Estimated by a model fitted to DFT

At the surrogate r2SCAN+rVV10 level, a film of Hf₂S(0001) on NaTmS₂(101̄4) (remark: this method failed a lab check: work of separation) shows a work of separation of 2.02 J/m². According to surrogate r2SCAN+rVV10, a film of Ni₃Se₂(101̄1) on tetragonal ZrO₂(001) (remark: this method failed a lab check: work of separation) has a work of separation of 0.47 J/m². At the surrogate r2SCAN+rVV10 level, a film of LiGa(110) on cubic TaN(100) shows a work of separation of 1.66 J/m². At the surrogate r2SCAN+rVV10 level, a film of Nb(110) on W₂C(101) (remark: this method has passed no lab check, and failed one on pairs that react) shows a work of separation of 4.74 J/m². At the surrogate r2SCAN+rVV10 level, a film of YPt₃(110) on Sr₃Sn₂O₇(100) (remark: this method failed a lab check: work of separation) shows a work of separation of 1.42 J/m². At the surrogate r2SCAN+rVV10 level, a film of MgAu(100) on BaTe(100) (remark: this method failed a lab check: work of separation) shows a work of separation of 0.86 J/m². According to surrogate r2SCAN+rVV10, a film of PtCoO₂(0001) on Bi₂O₂Se(101) (remark: this method failed a lab check: work of separation) has a work of separation of 2.8 J/m². At the surrogate r2SCAN+rVV10 level, Fm-3m Ir2P(100) on Fm-3m BaO(100) (remark: this method failed a lab check: work of separation) shows a work of separation of 1.84 J/m². According to surrogate r2SCAN+rVV10, a film of K₂PtS₂(001) on BaBr₂(100) has a work of separation of 0.28 J/m². According to surrogate r2SCAN+rVV10, a film of Pt(111) on tetragonal BaTiO₃(100) (remark: this method failed a lab check: work of separation) has a work of separation of 1.5 J/m². At the surrogate r2SCAN+rVV10 level, R-3m KDyS2(0001) on F-43m AlAs(100) shows a work of separation of 0.34 J/m². According to surrogate r2SCAN+rVV10, a film of HfIr₃(111) on LaBi(100) has a work of separation of 2.52 J/m². According to surrogate r2SCAN+rVV10, a film of Hf₅Al₃N(0001) on GaAs(111)A (remark: this method failed a lab check: work of separation) has a work of separation of 2.93 J/m². At the surrogate r2SCAN+rVV10 level, a film of TiRu(110) on Ta₂N(101̄0) shows a work of separation of 4.28 J/m². According to surrogate r2SCAN+rVV10, P213 RhSi(111) on Pm-3m YB6(111) has a work of separation of 2.68 J/m². At the surrogate r2SCAN+rVV10 level, Cmcm SrSn(111) on Fm-3m Rh(111) shows a work of separation of 2.63 J/m².